At the ML-r2SCAN level, the V_{Ag}^0 defect in PdAgW [Pmmn, no. 59] shows a change of the net moment by a vacancy of 0.00 μB.
At the ML-r2SCAN level, Zn3Co20B6 [Fm-3m, no. 225] shows a Debye temperature of the mean phonon frequency of 511 K.